Estimated by a model fitted to DFT

We ran estimated r2SCAN+rVV10 on P42/mnm CoGa3(111) on Fm-3m Au(110) and found that its work of separation per unit area is 2.37 J/m².
When Fm-3m Fe3Al(110) on Pm-3m BaSnO3(110) is calculated with estimated r2SCAN+rVV10 (remark: this method failed a lab check: work of separation), the work of separation per unit area is 2.73 J/m².
When hexagonal SrPd5(10-10)/cubic potassium chloride (100) is calculated with estimated r2SCAN+rVV10 (remark: this method failed a lab check: work of separation), the work of separation per unit area is 0.48 J/m².
We ran estimated r2SCAN+rVV10 on body-centered cubic tungsten(110)/tetragonal CoGa3(111) and found that its work of separation per unit area is 3.6 J/m².
When monoclinic Ba2Bi2O5(10-1)/trigonal SrZn2As2(0001) is calculated with estimated r2SCAN+rVV10, the work of separation per unit area is 0.76 J/m².
When monoclinic niobium diantimonide (10-1)/B2 TmTl(100) is calculated with estimated r2SCAN+rVV10, the work of separation per unit area is 2.41 J/m².
We ran estimated r2SCAN+rVV10 on hcp erbium(0001)/β-Mn-type Mo3Al2C(110) and found that its work of separation per unit area is 3.66 J/m².
We ran estimated r2SCAN+rVV10 on cubic NiMnSb(111)/cubic zinc selenide (111)A (remark: this method failed a lab check: work of separation) and found that its work of separation per unit area is 1.82 J/m².
We ran estimated r2SCAN+rVV10 on orthorhombic perovskite neodymium gallate (001)/tetragonal BST50(100) [perovskite (110)] and found that its work of separation per unit area is 2.93 J/m².
We ran estimated r2SCAN+rVV10 on tetragonal Si3Ge(110) [diamond structure (100)]/NaCl-type thulium nitride (100) and found that its work of separation per unit area is 1.92 J/m².
When cubic scandium trialuminide (110)/orthorhombic Ru5Si3(110) is calculated with estimated r2SCAN+rVV10, the work of separation per unit area is 4.3 J/m².
When WC-type zirconium monotelluride (11-20)/orthorhombic Ta5B6(010) is calculated with estimated r2SCAN+rVV10, the work of separation per unit area is 2.54 J/m².